Estimated by a model fitted to DFT

formula & symmetry & system & functional & remark & result \\
\hline
rutile SnO2 & P42/mnm & In_Sn–Cd_Sn complex & ML-HSE06 & shallow levels aren't counted & transition level above valence band (+1/0) 0.35 eV \\
cubic Si & Fd-3m & interstitial C diffusion, diamond-cubic, -2 charge state & surrogate r²SCAN & - & migration barrier 0.66 eV \\
zinc-blende CdTe & F-43m & Y on Cd's site next to interstitial Cr & ML-estimated HSE06 & - & binding energy (positive if they attract) (Y_Cd(+1) + Cr_i(+1) → Y_Cd–Cr_i(+2)) -0.17 eV \\
cubic GaSb & F-43m & interstitial Co diffusion, zinc-blende, neutral & ML-estimated r²SCAN & - & migration barrier 0.25 eV \\
B1 MgO & - & H_i–Ba_Mg complex & ML-HSE06 & - & binding energy (positive if they attract) (Ba_Mg(0) + H_i(-1) → Ba_Mg–H_i(-1)) 0.31 eV \\
SiC & P63mc & Ru migration by the vacancy mechanism, 4H, on C's site, paired with a vacancy of C, charge +2 & estimated r²SCAN & - & migration barrier 5.32 eV \\
c-In2O3 & - & Be_i–N_O complex & estimated HSE06 & shallow levels aren't counted & transition level above valence band (+4/+3) 0.75 eV \\
2H-MoS2 & P63/mmc & Sc_Mo–Be_Mo complex & ML-estimated HSE06 & - & binding energy (positive if they attract) (Be_Mo(0) + Sc_Mo(-1) → Be_Mo–Sc_Mo(-1)) 0.9 eV \\